{"formula": "tetragonal VPt12In3", "sg": "#123", "case": "(110)-oriented surface", "xc": "ML-DFT (r2SCAN)", "adsorption energy of CO by r2SCAN [eV]": -1.94}
{"formula": "hexagonal ordered Mg0.25Hg0.75", "sg": "#194", "case": "(10-10)-oriented surface", "xc": "an ML model of the study of adsorption in HSE06 (starting from r2SCAN's structures)", "adsorption energy of F by HSE06 [eV]": -0.90}
{"formula": "rhombohedral Hf5Ga2Sn3", "sg": "#166", "case": "(01-12)-oriented surface", "xc": "ML-RPBE", "adsorption energy of O by RPBE [eV]": -2.19}
{"formula": "triclinic LaNbO4", "sg": "#2", "case": "(001)-oriented surface", "xc": "ML-BEEF-vdW, on RPBE's structures", "adsorption energy of H by BEEF-vdW [eV]": 1.14}
{"formula": "tetragonal VAu", "sg": "#129", "case": "(100)-oriented surface", "xc": "ML-DFT (r2SCAN)", "adsorption energy of H by r2SCAN [eV]": -0.62}
{"formula": "tetragonal Ti2Ir5CuPt2", "sg": "#127", "case": "(201)-oriented surface", "xc": "ML-RPBE", "adsorption energy of O by RPBE [eV]": -0.47}
{"formula": "monoclinic Cr5Ti2O12", "sg": "#12", "case": "(10-1)-oriented surface", "xc": "ML-RPBE", "adsorption energy of O by RPBE [eV]": 1.25}
{"formula": "TaV5B4", "sg": "C2/m", "case": "(100) surface", "xc": "an ML model of the study of adsorption in HSE06+D4 (starting from r2SCAN's structures)", "adsorption energy of H by HSE06+D4 [eV]": -1.47}
{"formula": "C18H12N2S2", "sg": "C2", "case": "(010) surface", "xc": "an ML model of the study of adsorption in HSE06+D4 (starting from r2SCAN+rVV10's structures)", "adsorption energy of CO by HSE06+D4 [eV]": -0.26}
{"formula": "hexagonal PtHg", "sg": "#194", "case": "(11-20)-oriented surface", "xc": "an ML model of the study of adsorption in HSE06 (starting from r2SCAN's structures)", "adsorption energy of S by HSE06 [eV]": -0.65}
{"formula": "orthorhombic LaTa4S8", "sg": "#64", "case": "(100)-oriented surface", "xc": "ML-BEEF-vdW, on RPBE's structures", "adsorption energy of S by BEEF-vdW [eV]": -0.84}
{"formula": "cubic VCrMnGe", "sg": "#216", "case": "(110)-oriented surface", "xc": "ML-BEEF-vdW, on RPBE's structures", "adsorption energy of H by BEEF-vdW [eV]": -0.81}
{"formula": "orthorhombic K3Pd5Ag", "sg": "#74", "case": "(101)-oriented surface", "xc": "an ML model of the study of adsorption in HSE06 (starting from r2SCAN's structures)", "adsorption energy of H by HSE06 [eV]": -0.86}
{"formula": "trigonal Ba2IrGa6", "sg": "#164", "case": "(01-12)-oriented surface", "xc": "ML-RPBE", "adsorption energy of S by RPBE [eV]": -1.61}
{"formula": "tetragonal TaNi15Ag4", "sg": "#123", "case": "(115)-oriented surface", "xc": "an ML model of the study of adsorption in HSE06+D4 (starting from r2SCAN's structures)", "adsorption energy of H by HSE06+D4 [eV]": -0.94}
{"formula": "Ba3Y3AgPbN2", "sg": "P1", "case": "(010) surface", "xc": "an ML model of the study of adsorption in HSE06+D4 (starting from r2SCAN's structures)", "adsorption energy of OH by HSE06+D4 [eV]": -2.17}
{"formula": "trigonal Sc25Ta6Ti9N40", "sg": "#143", "case": "(0001)-oriented surface", "xc": "ML-RPBE", "adsorption energy of N by RPBE [eV]": 0.04}
{"formula": "orthorhombic KIrPtPbAs", "sg": "#44", "case": "(110)-oriented surface", "xc": "ML-RPBE", "adsorption energy of N by RPBE [eV]": 0.72}
{"formula": "monoclinic La6Sb3P2Te", "sg": "#12", "case": "(100)-oriented surface", "xc": "an ML model of the study of adsorption in HSE06 (starting from r2SCAN's structures)", "adsorption energy of H by HSE06 [eV]": 0.11}
{"formula": "rhombohedral Bi5As6", "sg": "#166", "case": "(0001)-oriented surface", "xc": "ML-RPBE", "adsorption energy of COOH by RPBE [eV]": 0.31}
{"formula": "orthorhombic SrPd", "sg": "#63", "case": "(010)-oriented surface", "xc": "an ML model of the study of adsorption in HSE06+D4 (starting from r2SCAN's structures)", "adsorption energy of F by HSE06+D4 [eV]": -2.06}
{"formula": "monoclinic CaCo3Bi2", "sg": "#12", "case": "(20-1)-oriented surface", "xc": "ML-DFT (r2SCAN)", "adsorption energy of F by r2SCAN [eV]": -1.74}
{"formula": "cubic Ca3Ni4Al4", "sg": "#217", "case": "(100)-oriented surface", "xc": "ML-DFT (r2SCAN)", "adsorption energy of O by r2SCAN [eV]": -2.60}
{"formula": "ZrRh2GaSb2", "sg": "P-42m", "case": "(001) surface", "xc": "ML-RPBE", "adsorption energy of C by RPBE [eV]": 3.38}